fluorite CaF2 (111) on a rhombohedral RbDyO2 (0001) substrate
functional: ML-r2SCAN+rVV10 with HSE06 band edges
remark: 4f levels left out
ΔE_v (film relative to the substrate): -7.0 eV

rhombohedral Ca2Pt3O8 (0001) on an orthorhombic BaSiN2 (010) substrate
functional: ML-r2SCAN+rVV10 with HSE06 band edges
ΔE_v (film relative to the substrate): -1.3 eV

tetragonal Sr2TiO4 (001) on a monoclinic Y2SiO5 (10-1) substrate
functional: ML-r2SCAN+rVV10 with HSE06 band edges
ΔE_v (film relative to the substrate): 1.0 eV

F-43m BeTe(110) on Fm-3m CaF2(110), fit 2
functional: ML-r2SCAN+rVV10 with HSE06 band edges
ΔE_v (film relative to the substrate): 6.1 eV

Fm-3m Rb2TeCl6(100) on Fd-3m Si(110)
functional: ML-r2SCAN+rVV10 with HSE06 band edges
ΔE_v (film relative to the substrate): -1.4 eV

cubic YNiBi (110) on a tetragonal Cu2S (100) substrate
functional: ML-r2SCAN+rVV10 with HSE06 band edges
ΔE_v (film relative to the substrate): 0.9 eV

rhombohedral CdCN2 (01-12) on a cubic AlAs (110) substrate
functional: ML-r2SCAN+rVV10 with HSE06 band edges
ΔE_v (film relative to the substrate): -1.2 eV

cubic ScF3 (110) on a rhombohedral MgCN2 (01-12) substrate
functional: ML-r2SCAN+rVV10 with HSE06 band edges
ΔE_v (film relative to the substrate): -4.2 eV

Fd-3m ZnAl2S4(111) on R-3c LaAlO3(11-20)
functional: ML-r2SCAN+rVV10 with HSE06 band edges
ΔE_v (film relative to the substrate): 1.7 eV

cubic BaS (100) on a cubic SiGe (110) substrate
functional: ML-r2SCAN+rVV10 with HSE06 band edges
ΔE_v (film relative to the substrate): -2.1 eV

hexagonal CdS (11-20) on a tetragonal Zr3GeO8 (101) substrate
functional: ML-r2SCAN+rVV10 with HSE06 band edges
ΔE_v (film relative to the substrate): 1.6 eV

R-3m Al4C3(0001) on Pnma SrHfO3(010)
functional: ML-r2SCAN+rVV10 with HSE06 band edges
ΔE_v (film relative to the substrate): 2.8 eV

orthorhombic BaSiN2 (010) on a monoclinic Sr2B2O5 (001) substrate
functional: ML-r2SCAN+rVV10 with HSE06 band edges
ΔE_v (film relative to the substrate): 3.3 eV

hexagonal BaAgSb (10-12) on a tetragonal AlGaAs2 (112) [zincblende (110)] substrate, lattice match 2
functional: ML-r2SCAN+rVV10 with HSE06 band edges
ΔE_v (film relative to the substrate): 1.0 eV

P4/nmm SnO(001) on Pnma GeSe(100)
functional: ML-r2SCAN+rVV10 with HSE06 band edges
ΔE_v (film relative to the substrate): 0.4 eV

cubic CaO (100) on an orthorhombic PbZrO3 (001) substrate
functional: ML-r2SCAN+rVV10 with HSE06 band edges
ΔE_v (film relative to the substrate): -0.5 eV